Rough figures, taken from calculations and perturbed at random.

For the E_seg (relative to bulk Al₀.₅Ga₀.₅As) for substitutional Cd on the Al or Ga site at the Al₀.₅Ga₀.₅As/GaAs(001) heterointerface (0.78×10¹⁴/cm²), the approximate r2SCAN value is about 0.01 eV.
For a defect pair of substitutional Te and substitutional Pt in diamond cubic Si, we find the approximate HSE06 complex binding energy for neutral defects (energy cost of separating the pair) to be 1.6 eV.
Using approximate r2SCAN, we find that the upper bound on the 3D migration barrier for N interstitial migration in α-quartz GeO₂ (P3₁21, triply positive) is 1.17 eV.
Note on a defect pair of a Hf vacancy and Ti replacing Hf in polar orthorhombic HfO₂ (Pca2₁) (remark: Ti_Hf–v_Hf(+2) can rearrange into a lower defect; the host may rearrange around Ti_Hf–v_Hf(+2); Ti_Hf–v_Hf can rearrange into a lower defect): metastable transition level ε(+2/+1) measured down from the CBM with approximate HSE06 is about 5.31 eV.
